Bi3Nd3As2 (Cmcm), (010) face / an ML model of the study of adsorption in HSE06+D4 (starting from r²SCAN's structures) / adsorption energy of S by HSE06+D4: -1.33 eV
GaTi2Hf (P4/mmm), (201) face / ML-RPBE / adsorption energy of H by RPBE: -1.05 eV
Al3S2 (R-3m), (0001) surface / an ML model of the study of adsorption in HSE06+D4 (starting from r²SCAN's structures) / adsorption energy of O by HSE06+D4: -0.76 eV
ZrO3 (P21/m), (10-1) surface / ML-RPBE / adsorption energy of H by RPBE: 0.44 eV
AlRh2 (I4/mcm), (211) face / ML-RPBE / adsorption energy of H by RPBE: -0.50 eV
OsSn16Tc3Zn2Sr8 (Pm), (001) face / ML-DFT-r2SCAN / adsorption energy of H by r2SCAN: -0.35 eV
SbB3O6 (C2), (20-1) face / ML-RPBE / adsorption energy of H by RPBE: 0.93 eV
Zr3YC4 (Pm-3m), (100) face / ML-RPBE / adsorption energy of N by RPBE: -1.01 eV
Al12Zr (I4/m), (321) face / ML-RPBE / adsorption energy of N by RPBE: -1.13 eV
Rh4MgBa2Sb3 (P-4m2), (100) face / ML-DFT-r2SCAN / adsorption energy of H by r2SCAN: -0.64 eV
Ru2Cr2N (R-3m), (0001) face / ML-DFT-r2SCAN / adsorption energy of F by r2SCAN: -0.50 eV
Al3NbTaHf2CN4 (Cmmm), (010) face / an ML model of the study of adsorption in HSE06+D4 (starting from r²SCAN's structures) / adsorption energy of S by HSE06+D4: -2.17 eV
InRbS2 (C2/c), (110) face / an ML model of the study of adsorption in HSE06 (starting from r²SCAN's structures) / adsorption energy of H2O by HSE06: -0.50 eV
Y2Au6P3 (P-62m), (10-10) surface / ML-DFT-r2SCAN / adsorption energy of S by r2SCAN: -1.53 eV
Cr3Mg2P (R-3m), (10-14) face / ML-RPBE / adsorption energy of N by RPBE: -1.51 eV
Sr2GeSiP4 (I-4), (101) surface / ML-DFT-r2SCAN / adsorption energy of O by r2SCAN: -0.87 eV